Surrogate-model predictions

formula, space group, case, theory, remark, result
SiC, -, "O atom at an interstitial site [-2], 3C", ML-r2SCAN, -, hopping barrier for long-range diffusion 2.92 eV
monoclinic ZrO2, -, Be substituting for Zr immediately neighbouring Y on the Zr sublattice, estimated HSE06, shallow levels aren't counted, -1/-3 thermodynamic level (from VBM) 1.89 eV
monoclinic HfO2, P21/c, N interstitial beside Si in place of one O atom, ML-predicted HSE06, -, charge-neutral pair binding energy 3.45 eV
wurtzite GaN, -, nearest-neighbor pair of the nitrogen vacancy and tantalum replacing a gallium atom, ML-estimated HSE06, shallow levels aren't counted, transition level above valence band (+1/0) 2.43 eV